Approximate values from a learned model for real and hypothetical materials:

- LaInO3 [Pnma], magnesium-for-lanthanum substitution, under the most favorable growth conditions for the defect: ML-r2SCAN with HSE06 band edges (remark: further charges may be stable) defect formation energy E^f for a mid-gap Fermi level 1.19 eV
- AlxGa1−xAs (x = 0.1875)/In0.25Al0.1875Ga0.5625P heterojunction, strained to GaAs (001): ML-HSE06 + spin-orbit coupling (remark: this method failed a lab check) valence band lineup (Al0.1875Ga0.8125As measured from In0.25Al0.1875Ga0.5625P) 0.39 eV
- BaMnS2 [Cmcm], (100) surface plane, from the bulk band edges: ML-HSE06 VBM depth below vacuum 5.16 eV
- ruthenium diarsenide (101) (Pnnm)/magnesium oxide (100) (Fm-3m): ML-r2SCAN+rVV10 with HSE06 band edges valence band lineup (RuAs2 measured from MgO) 2.34 eV
- Sr2Sc7Hf2In3Ge3O2 [P4mm], (001) surface plane: ML-r²SCAN surface energy σ 0.33 J m-2
- Ca3Al2Fe20 [Cm]: ML-r²SCAN E_form 0.06 eV atom⁻¹
- gallium antimonide/In0.0625Al0.5625Ga0.375As0.3125P0.6875 heterojunction, strained to InAs0.875P0.125 (001): ML-HSE06 + spin-orbit coupling (remark: this method failed a lab check) valence band lineup (GaSb measured from In0.0625Al0.5625Ga0.375As0.3125P0.6875) 0.77 eV
- MgZnHgS3 [Fddd], magnesium diffusing interstitially, ion charge: 2, path: the easiest: ML-HSE06 on a learned potential's paths diffusion barrier 0.79 eV
- melt-quenched amorphous SiYOxNy (Si:Y = 85:15, O:N = 93:7): ML-HSE06 (remark: a learned potential made the glass) predicted bandgap with tail states 5.20 eV
- Cs3Sb2Cl9 [P-3m1]: ML-r2SCAN+rVV10 effective hole mass 0.94 m₀
- NaCdSbS3 [C2/c], neutral S vacancy, S-rich: ML-r²SCAN ΔE_f 1.96 eV
- melt-quenched amorphous Sn0.45Ga0.38Si0.1Zn0.07O1.74: ML-r2SCAN+rVV10 (remark: a learned potential made the glass) material density 5.67 g cm⁻³
- gallium antimonide/InxAl1−xSb (x = 0.25) heterojunction, strained to AlAs0.1875Sb0.8125 (001): ML-HSE06 + spin-orbit coupling (remark: this method failed a lab check) conduction band lineup (In0.25Al0.75Sb measured from GaSb) 0.31 eV
- Zr2AlGe [P21/m], (10-1) surface plane: ML-r²SCAN work function Φ 3.50 eV
- Ba3B4O9 [P-1], silicon-for-boron substitution: ML-r2SCAN with HSE06 band edges (remark: further charges may be stable) acceptor ionization energy (0/−) 4.15 eV
- Al0.5625Ga0.4375As0.0625P0.9375/GaAs1−xPx (x = 0.375) heterojunction, strained to AlP (110): ML-HSE06 + spin-orbit coupling (remark: this method failed a lab check) valence band lineup (Al0.5625Ga0.4375As0.0625P0.9375 measured from GaAs0.625P0.375) -0.78 eV
- face-centered cubic Ag, isolated Sc solute atom: ML-r²SCAN heat of solution with respect to the pure elemental solute -0.50 eV
- VH2P3O10 [P21/c]: ML-r2SCAN+U predicted bandgap energy 1.76 eV
- Ca3Mg3Ga4C4Te4 [R-3m]: ML-HSE06 predicted bandgap energy 0.70 eV
- Tl4ScIn3S8 [Cc]: ML-r2SCAN+rVV10 effective hole mass 1.10 m₀
- Mg2Hf3Zr2 [Cmmm]: ML-r²SCAN shear elastic modulus 38.7 GPa
- TbNb2Al4 [I4/mmm]: ML-r²SCAN E_form -0.47 eV atom⁻¹
- BaCaMg6Sn4Pd [P-3m1], neutral Mg vacancy, Mg-rich: ML-r²SCAN ΔE_f 1.19 eV
- LaGaO3 [R-3c], magnesium-for-gallium substitution, under the most favorable growth conditions for the defect: ML-r2SCAN with HSE06 band edges (remark: further charges may be stable) defect formation energy E^f for a mid-gap Fermi level -0.67 eV
- InxGa1−xAs (x = 0.3125)/In0.375Al0.625As0.5Sb0.5 heterojunction, strained to GaAs (110): ML-HSE06 + spin-orbit coupling (remark: this method failed a lab check) valence band lineup (In0.3125Ga0.6875As measured from In0.375Al0.625As0.5Sb0.5) -0.42 eV
- AgIrS2 [P2/m]: ML-r²SCAN predicted bandgap energy 0.84 eV
- SrAl2(SeO3)4 [P-1]: ML-r2SCANh (remark: without LO-TO splitting) ω_max(Γ) 917 1/cm
- Sc4C3(100) (I-43d)/magnesium sulfide (100) (Fm-3m): ML-r2SCAN+rVV10 with HSE06 band edges valence band lineup (Sc4C3 measured from MgS) 2.78 eV
- Sc2V3O8 [C2/m], (110) surface plane, from the bulk band edges: ML-HSE06 VBM depth below vacuum 5.36 eV
- amorphous Zr93Sn7 oxide: ML-r²SCAN (remark: a learned potential made the glass) ε_s 23.3
- HfZr2Cu4Pb2O15 [Cm]: ML-r2SCAN+rVV10 E_form -1.89 eV atom⁻¹
- ScCuAu6 [C2/m]: ML-r²SCAN K_0 142 GPa